All results below come from a machine-learned surrogate that estimates what the named method would give; none is a calculation or measurement. Some random noise has been added.

The entry for the Cr3Ge/Ge(111) interface with Al substituting for Ge (remark: an idealized interface) records the ML-estimated r2SCAN interface segregation energy (referenced to the dopant inside the semiconductor, negative if the best interface site attracts it) as -0.8 eV.
[ML-estimated HSE06] The complex binding energy (energy released on pairing) for neutral pair from neutral constituents for a sulfur-on-oxygen substitution adjacent to zirconium in an interstitial position in wurtzite ZnO (P6_3mc) is -0.7 eV.
Here the pair binding energy for neutral pair from neutral constituents (positive = bound) for Nb on Ge's site next to interstitial Sc in zinc-blende SiGe (F-43m, an ordered alloy) is given by ML-estimated HSE06 as 2.05 eV.
With exchange and correlation described by ML-estimated r2SCAN, the segregation energy per atom (most stable interface position minus a position inside the semiconductor) for Ge on a host lattice site at the interface of Si(111) with an overlayer of Rh2Sn (relaxed from COD 1522864) (remark: an idealized interface) is 0.1 eV.
With ML-estimated r2SCAN+rVV10, the work of separation (relaxed separated slabs minus the joined interface, per unit area, with the impurity on its preferred side) for Pd(111) bonded to rutile-structured RuO2(110) with 6.4 N atoms per square nanometre in between (remark: this method has passed no lab check, and failed one on pairs that react) is 2.18 J/m².
The ML-estimated HSE06 binding energy (positive if they attract) (between neutral defects) for a Pt–S defect pair (Pt_{i}–S_{Si}) in silicon is 1.2 eV.
Evaluating the E_bind (positive = bound) for neutral defects for the Mo–S complex (Mo_Si–S_Si) in diamond cubic Si (Fd-3m) with ML-estimated HSE06 gives 2.2 eV.
For a pair made of a P dopant on a Si site and Hf in an interstitial position in zinc-blende SiGe (alloy with ordered site occupancy), the ML-estimated HSE06 binding energy (positive if they attract) (between neutral defects) is 0.5 eV.
